Machine-learning estimates, not calculations

ML-estimated HSE06 gives a complex of substitutional Be on the C sublattice and Pd at a C site in diamond (C) a complex binding energy, Be_C(-2) + Pd_C(0) → Be_C–Pd_C(-2) of 1.5 eV.

ML-predicted HSE06 predicts that the Li_i defect with interstitial Li as its nearest neighbour in zinc-blende ZnS has a stabilization energy of the pair in Li_i(+1) + Li_i(+1) → Li_i–Li_i(+2) of -0.29 eV.